These calculated values have been blurred a little, so none is exact

1. θ-Al2O3, interstitial S atoms in charge state -2: approximate r2SCAN diffusion barrier (along [0 1 0]) 1.26 eV
2. alpha-quartz SiO2 (P3221), As_Si-V_O complex: approximate HSE06 reaction energy gain for As_Si(0) + v_O(0) → As_Si–v_O(0) 2.07 eV
3. monoclinic HfO2 (P21/c), C_O-Ta_Hf complex: approximate HSE06 (remark: C_O–Ta_Hf(+7) may not be converged; the host may rearrange around C_O(+6); C_O(+6) may not be converged) association energy for C_O(+6) + Ta_Hf(+1) → C_O–Ta_Hf(+7) -1.82 eV
4. silicon, Au_Si-Ga_Si pair: approximate HSE06 stabilization energy of the pair in Au_Si(-1) + Ga_Si(-1) → Au_Si–Ga_Si(-2) -0.09 eV